Estimates for ideal, clean interfaces

compound  theory  remark  interfacial work of separation [J/m^2]
CuS(0001) with a TaP(103) overlayer  estimated r2SCAN+rVV10  -  1.46
Ba$_{3}$In$_{2}$O$_{6}$(001) with a Ba$_{2}$PCl(10$\bar{1}$4) overlayer  estimated r2SCAN+rVV10  -  0.71
P63/mmc Zn(0001) on C2/c Ta6S(001)  estimated r2SCAN+rVV10  -  3.4
R-3m Pt3Te4(0001) on P63mc GaN(10-10)  estimated r2SCAN+rVV10  this method failed a lab check: work of separation  0.58
Pm-3m Sc3InN(111) on Fd-3m TiW(100) [bcc (100)]  estimated r2SCAN+rVV10  -  3.11
P63/mmc TiSe(10-10) on Fm-3m TiC(100)  estimated r2SCAN+rVV10  -  0.94
In(001) with a Cu$_{3}$Al(001) overlayer  estimated r2SCAN+rVV10  -  1.94
La(001)/MnP-structured NiGe(111) stack  estimated r2SCAN+rVV10  this method has passed no lab check, and failed one on pairs that react  2.73
Fm-3m ThO2(111) on Pnnm OsAs2(010)  estimated r2SCAN+rVV10  -  0.64
Nb$_{3}$Te(111) with a MgCu$_{2}$(111) overlayer  estimated r2SCAN+rVV10  -  3.17
NbIr$_{3}$(100) with a PtIn$_{2}$(111) overlayer  estimated r2SCAN+rVV10  -  3.17
I41/amd CaCrO4(100) on F-43m CdSe(110)  estimated r2SCAN+rVV10  -  0.52